These calculated values have been blurred a little, so none is exact.

Note on the interface of InₓAl₁₋ₓAs (x = 0.75) with InₓGa₁₋ₓAs (x = 0.8125), coherently strained to (001)-oriented In₀.₈₁₂₅Ga₀.₁₈₇₅As: electron barrier from the first layer into the second with approximate HSE06+SOC is -0.05 eV.
In the case of Be on Ga's site next to S on O's site in β-Ga2O3 (C2/m), the metastable transition level below conduction band (0/-1) from approximate DFT-HSE06 is about 2.16 eV.
With the approximate DFT-r2SCAN functional, the solute-vacancy binding energy (positive if they attract) for vacancy-mediated vanadium diffusion on the iridium sublattice in Ir works out to about -0.18 eV.
Estimated segregation energy (from the interior of Al0.5Ga0.5As) for Si substituting for Al or Ga at the Al₀.₅Ga₀.₅As/GaAs(001) interface (1.56 × 10¹⁴ atoms per square centimeter) (approximate DFT-r2SCAN): -0.02 eV.
In approximate DFT-r2SCAN, the lowest energy found relative to the nearest pair (charge +1, 3.61 Å apart) associated with carbon on the silicon site adjacent to a nitrogen atom occupying a carbon lattice site in 4H-SiC (P6₃mc, hexagonal) is 0.11 eV.
In the case of a Σ11(332) grain boundary in Mo with C in hole 3 and C for its roomy atom and O for its tight atom, the segregation energy per defect from approximate DFT-r2SCAN is -1.01 eV.
Approximate DFT-r2SCAN segregation energy (from the interior of Ge) for the Ge/Si(110) heterojunction with F incorporated interstitially at the interface (0.8 × 10¹⁴ atoms per square centimeter): 0.2 eV.
Based on approximate DFT-HSE06, the binding energy (positive if they attract) (between neutral defects) for a phosphorus atom occupying a silicon lattice site adjacent to a carbon monovacancy in zinc-blende SiC is estimated at 0.6 eV.
When Se in place of N at the interface of AlN on GaN(0001) (2.85×10¹⁴ per cm²) is treated with approximate DFT-HSE06, the segregation energy (from the interior of GaN) is 0.01 eV.
The approximate DFT-HSE06 segregation energy (from the interior of In0.5Ga0.5As) for Fe_Al, Fe_Ga or Fe_In at the In₀.₅Al₀.₅As/In₀.₅Ga₀.₅As(001) interface (1.44 × 10¹⁴ atoms per square centimeter) is about 0.00 eV.
Entry for a carbon atom occupying an oxygen lattice site adjacent to a germanium atom occupying an indium lattice site in bixbyite In₂O₃ (Ia3̄, cubic): approximate DFT-HSE06 binding energy (positive if they attract) (between neutral defects) = about 1.0 eV.
The value we adopt for the approximate DFT-r2SCAN upper bound on the migration barrier (within the (-1 0 2) plane) of K migration by the interstitial mechanism in ZrO2 (P21/c, monoclinic, charge +1) is about 2.48 eV.
For reference, the approximate r²SCAN (VASP, relaxed) segregation energy from the bulk for As for Ge in plane 3 (site 5, with 2 Ge and 2 Si as neighbours) at a contact of amorphous Ti0.50(Si,Ge)0.50 on Si0.5Ge0.5, wide sample 7 is about -0.6 eV.
This section concerns a film of CuZn(110) on scheelite-structured strontium molybdate (112) (remark: this method failed a lab check: a work of adhesion's change between two substrates), whose work of separation in approximate r²SCAN+rVV10 is 0.6 J/m².
Turning to a sulfur atom occupying an oxygen lattice site adjacent to an oxygen monovacancy in ZnO (remark: the host may rearrange around S_O(+2)), the approximate DFT-HSE06 binding energy (positive if they attract) (Fermi level at the valence band's top) amounts to about 0.23 eV.
With approximate r²SCAN with HSE06 band edges, the hole barrier for a-SiO₂ with a Nb₃W overlayer (remark: a learned potential made the glass; doubtful) is about 5.52 eV.
